Approximate values from a learned model for real and hypothetical materials (not first-principles results):

Q: What does ML-DFT-r2SCAN give for Ba3PdCu in P21/m?
A: The visible transmittance T_vis at a film thickness of 10 nm is 42.7 %.

Task: estimate the ML-r2SCAN+rVV10 result for a Ru(0001)/Sn-terminated Ti2SnC(0001) stack (remark: this method failed a lab check).
Answer: Wad (capped at 2γ_metal) 3.50 J/m^2

Task: estimate the ML-r2SCAN with spin–orbit coupling result for CaBr2·2H2O in C2/m.
Answer: r2SCAN band gap with spin-orbit coupling 5.24 eV

Task: estimate the ML-DFT-r2SCAN result for Sc8Cr4Si3Ir6Se3 in P2/m.
Answer: absorptive part ε2 of the interband dielectric function averaged from 800 to 2500 nm 21.4